Formula & Functional & Remark & E [GPa] \\
\hline
non-crystalline Ca68Ti23Cu9 (at.%) & ML-r2SCAN meta-GGA & a learned potential made the glass; the modulus is about 15% above a fully relaxed glass's & 22 \\
amorphous Ni71Bi29 oxide & ML-r2SCAN+rVV10 & a learned potential made the glass & 69 \\
Ga21As49Te30 glass (at.%) & ML-r2SCAN+rVV10 & a learned potential made the glass & 31 \\
Ti74Zr23N3 glass (at.%, 2.439 g/cm3) & ML-r2SCAN+rVV10 & a learned potential made the glass & 94 \\
amorphous Zr30As23La47 & ML-r2SCAN+rVV10 & a learned potential made the glass & 50 \\
(ZrO2)0.622(Bi2O3)0.22(TiO2)0.159 glass & ML-r2SCAN+rVV10 & a learned potential made the glass & 91 \\
amorphous Al44Si30Zr26 oxide & ML-r2SCAN+rVV10 & a learned potential made the glass & 111 \\
C92H8 glass (2.440 g/cm3) & ML-r2SCAN+rVV10 & a learned potential made the glass & 340 \\
amorphous Al62Mg23P15 oxide & ML-r2SCAN+rVV10 & a learned potential made the glass & 121 \\
Ge11As17Sb29Se43 glass (at.%) & ML-r2SCAN+rVV10 & a learned potential made the glass & 22 \\
HfO2-ZrO2 glass (molar ratio 85:15) & ML-r2SCAN+rVV10 & a learned potential made the glass & 150 \\
amorphous Sn68Ca32 oxynitride with 52% N & ML-r2SCAN+rVV10 & a learned potential made the glass & 97 \\
amorphous Si43K39B18 oxide & ML-r2SCAN+rVV10 & a learned potential made the glass & 31 \\
amorphous W69Ti26Nb5 oxide & ML-r2SCAN+rVV10 & a learned potential made the glass & 46 \\
amorphous Ti50N23Zr15Y12 & ML-r2SCAN meta-GGA & a learned potential made the glass; the modulus is about 15% above a fully relaxed glass's & 115 \\
(Al2O3)0.299(HfO2)0.481(TiO2)0.221 glass & ML-r2SCAN+rVV10 & a learned potential made the glass & 149 \\
(TiO2)0.783(ZnO)0.159(Ta2O5)0.058 glass & ML-r2SCAN+rVV10 & a learned potential made the glass & 116 \\
SiO2–HfO2 glass (87 mol% SiO2, 13 mol% HfO2) & ML-r2SCAN+rVV10 & a learned potential made the glass & 69 \\
As9P68Te7S16 glass (at.%) & ML-r2SCAN+rVV10 & a learned potential made the glass & 26 \\
Ga2O3–SnO2–In2O3 glass (44.4 mol% Ga2O3, 38.7 mol% SnO2, 16.9 mol% In2O3) & ML-r2SCAN+rVV10 & a learned potential made the glass & 122 \\
amorphous Ti55Zr28Ta17 oxide & ML-r2SCAN+rVV10 & a learned potential made the glass & 121 \\
non-crystalline Co65Sr29Si6 (at.%) & ML-r2SCAN meta-GGA & a learned potential made the glass; the modulus is about 15% above a fully relaxed glass's & 49 \\
(Ta2O5)0.538(BaO)0.462 glass & ML-r2SCAN+rVV10 & a learned potential made the glass & 66 \\
Ga31Ni7Sb19S43 glass (at.%) & ML-r2SCAN+rVV10 & a learned potential made the glass & 45 \\